Estimates for ideal, clean interfaces

formula & functional & remark & work of separation [J/m²] \\
\hline
R-3m CuAlO2(01-12) on Fd-3m C(110) & ML-estimated r2SCAN+rVV10 & - & 1.63 \\
orthorhombic PdSi(011) with an orthorhombic Cu3Ge(100) overlayer & ML-estimated r2SCAN+rVV10 & - & 2.18 \\
trigonal Ti3O(10-11) with a cubic Laves phase NdPt2(110) overlayer & ML-estimated r2SCAN+rVV10 & - & 4.03 \\
monoclinic ZrS3(001) with an orthorhombic Pd3Te2(010) overlayer & ML-estimated r2SCAN+rVV10 & this method failed a lab check: work of separation & 0.61 \\
cubic ZrIr3(111) with a hexagonal WC(11-20) overlayer & ML-estimated r2SCAN+rVV10 & - & 5.73 \\
cubic Si(111) with a monoclinic Sr2Ru3O10(100) overlayer & ML-estimated r2SCAN+rVV10 & this method failed a lab check: work of separation & 2.92 \\
paraelectric BaAl2O4(10-10) with a bcc Li(110) overlayer & ML-estimated r2SCAN+rVV10 & this method failed a lab check: work of separation & 1.76 \\
hexagonal Hf5Ge3(10-10) with a cubic HfW2(100) overlayer & ML-estimated r2SCAN+rVV10 & - & 4.4 \\